compound	space group	theory	mh* [mₑ]
trigonal Co₂Cs₃LiCl₈	P-3m1, No. 164	ML-r²SCAN+U+rVV10	14.2